These calculated values have been blurred a little, so none is exact

approximate r2SCAN predicts that Cl on interstitial sites carrying total charge -1 in ZnS (zinc-blende) has a migration barrier (in all three dimensions) of 0.74 eV.
approximate HSE06 gives the first-neighbour pair formed by Si occupying one Hf site and the Mg-on-Hf substitution in Hf0.5Zr0.5O2 in hafnia's polar orthorhombic form, with Hf and Zr in alternate (001) planes (remark: the host may rearrange around Mg_Hf–Si_Hf(0)) a 0/-2 level relative to the VBM of 1.85 eV.
approximate HSE06 gives Zr on the Al site paired with Zr substituting for Al in sapphire (Al2O3) a binding energy (positive if they attract) (Zr_Al(-1) + Zr_Al(-1) → Zr_Al–Zr_Al(-2)) of 1.77 eV.
approximate HSE06 predicts that the B_Si-N_O complex in orthorhombic Si2N2O has a binding energy, neutral complex from neutral partners of 0.83 eV.